Properties predicted by machine learning (not first-principles results)

Calculations on Pd4SnSi3 (1 1 0) (space group P-43m, No. 215) with ML-r2SCAN+rVV10 yield a surface energy of 1.03 J/m2.
Calculations on amorphous Ta0.53Te0.41Se0.06 with ML-r2SCAN+rVV10 (remark: a learned potential made the glass) yield a Young's modulus of 57 GPa.
Calculations on Rb2GeS3 (0 1 0) (space group Cmc21, No. 36) with ML-r²SCAN yield a surface energy of 0.20 J/m2.
Calculations on Sr3NdFe4Si2HgPd7 (space group P3, No. 143) with ML-r²SCAN yield a formation energy of -0.47 eV/atom.
With ML-r²SCAN, we obtain for Sc2MgCo9 (space group R-3m, No. 166) a formation energy of -0.11 eV/atom.
With ML-r2SCAN+rVV10, we obtain for the Bi(0001)/MgTiO3(10−14) (ilmenite type) interface (remark: this method failed a lab check) a work of separation of 0.34 J/m².
Calculations on Tl2MnBr3F (space group Immm, No. 71) with ML-r2SCAN+U+rVV10 yield an estimated band gap of 2.88 eV.
Calculations on Zr5Ti7O24 (space group Cm) with ML-r²SCAN yield an electron effective mass of 5.7 m_e.
Calculations on an a-Si0.9Ba0.1O1.9/InGaP2 stack with ML-r2SCAN with hybrid band edges (remark: a learned potential made the glass; this method failed a lab check) yield an electron barrier of 3.35 eV.
With ML-r2SCAN+rVV10, we obtain for amorphous Nb0.55Ge0.39S0.06 (remark: a learned potential made the glass) a density of 7.48 g/cm³.
With ML-r²SCAN, we obtain for a film of YPt3 on GaN(0001) an interface energy of 1.03 J/m².
With ML-r2SCAN+rVV10, we obtain for BaFe(AsO4)2 (2 0 -1) (space group C2/m, No. 12) an ionization potential of 7.46 eV.